Estimates from a network trained on simulations for materials that may not exist.

[ML-DFT-HSE06] monoclinic MgSiO3 in #15, Zn-for-Si substitution (remark: further charges may be stable): trap level E_t − E_v (−1/0) = 1.6 eV
[ML-r²SCAN with HSE06 band edges] orthorhombic ZnSb in #61, Ge-for-Sb substitution (remark: further charges may be stable): trap level E_t − E_v (−1/0) = 0.0 eV
[ML-r²SCAN with HSE06 band edges] garnet-type Ca3Zn3Te2O12, F-for-Te substitution (remark: further charges may be stable): trap level E_t − E_v (−1/0) = 2.1 eV
[ML-DD-RSH-CAM] NaLi3Be2F8 in Ima2, Li on F's site (remark: further charges may be stable): trap level E_t − E_v (−1/0) = 9.3 eV
[ML-r²SCAN+rVV10 with HSE06 band edges] rhombohedral MgCd4S5 in #160, N-for-S substitution (remark: further charges may be stable): trap level E_t − E_v (−1/0) = 0.6 eV
[ML-r²SCAN+rVV10 with HSE06 band edges] monoclinic SiS2 in #14, Sm-for-Si substitution (remark: further charges may be stable; 4f levels left out): trap level E_t − E_v (−1/0) = 1.3 eV
[ML-r²SCAN with HSE06 band edges] AlN in P42/mnm, Hf on Al's site (remark: further charges may be stable): trap level E_t − E_v (−1/0) = 5.2 eV
[ML-r²SCAN+rVV10 with HSE06 band edges] monoclinic Ni3Ga5GeSe12 in #8, vanadium-for-Ga substitution (remark: further charges may be stable): trap level E_t − E_v (−1/0) = 0.9 eV
[ML-DFT-HSE06] tetragonal BeCdSn2As4 in #82, Ti-for-Be substitution (remark: further charges may be stable): trap level E_t − E_v (−1/0) = 1.0 eV
[ML-DD-RSH-CAM] rhombohedral Sc2(CN2)3 in #167, Ni-for-Sc substitution (remark: further charges may be stable): trap level E_t − E_v (−1/0) = 1.3 eV
[ML-r²SCAN with HSE06 band edges] BaSr2AlO4F in I4/mcm, La on Al's site (remark: further charges may be stable): trap level E_t − E_v (−1/0) = 5.6 eV
[ML-DFT-HSE06] rhombohedral P2TeS6 in #146, Cl-for-S substitution (remark: further charges may be stable): trap level E_t − E_v (−1/0) = 1.3 eV